ML estimates for real and hypothetical materials (not calculations)

Within ML-r2SCAN+rVV10, amorphous Zr53Al47 oxynitride with 28% N (remark: a learned potential made the glass) is found to have an elastic modulus (E) of 154 GPa.
Within ML-r2SCAN+rVV10, Ni(001) in contact with SrF2(110) (remark: this method failed a lab check) is found to have an ideal work of separation of 0.65 J/m^2.
BaMnO2 [Pnma] was studied in ML-r2SCAN+rVV10 (remark: without LO-TO splitting), where its ω_max(Γ) equals 588 cm⁻¹.
a (010)-oriented Pu5SiTe5 surface [C2/m] was studied in ML-r2SCAN+rVV10, where its work function equals 3.88 eV.
C14H6K2O18Tb2 [P-1] was studied in ML-r2SCAN+rVV10, where its electron effective mass equals 6.5 m0.
Within ML-r2SCAN+rVV10 with HSE06 band edges, tetragonal Cu2ZnSiTe4(001) on layered LiNbO2(0001) is found to have a valence band offset ΔEv (positive if lower in LiNbO2) of -0.63 eV.
Within ML-r2SCAN meta-GGA, a (0001)-oriented Ba8C3Nb4O24 surface [P-3m1] is found to have a surface energy σ of 0.46 J/m^2.
Within ML-HSE06 hybrid DFT, C6H11YS2 [P-1] is found to have a predicted E_gap of 4.30 eV.
Within an ML model of a learned potential, 54.5MgO–40.8SiO2–4.7Sc2O3 glass (mol%) is found to have a ρ of 2.81 g cm⁻³.
silver selenate [Fd-3m] was studied in ML-r2SCAN meta-GGA, where its mh* equals 2.29 m0.
Within ML-r2SCAN+rVV10, Sr2GeSe2S2 [P21/m] (at 300 K) is found to have a lattice contribution to thermal conductivity in the isotopically pure limit of 0.86 W m-1 K-1.
Within ML-r2SCAN meta-GGA, NaBSe3 [P21/c] is found to have an ε(0) of 9.9.
Within ML-r2SCAN meta-GGA, Li3CaSbO5 [P-1] is found to have a B0 of 93 GPa.
52.3Sc2O3–27.9Al2O3–19.8SiO2 glass (mol%) was studied in ML-r2SCAN meta-GGA (remark: a learned potential made the glass), where its predicted energy gap including band tails equals 4.17 eV.
BiGeSe2I [P63mc] was studied in ML-r2SCAN meta-GGA, where its ε(0) equals 51.9.
a tetragonal Zr2Ni(101) contact on orthorhombic LaGaO3(001) was studied in ML-r2SCAN+rVV10 with HSE06 band edges (remark: this method failed a lab check), where its n-type barrier height equals 1.46 eV.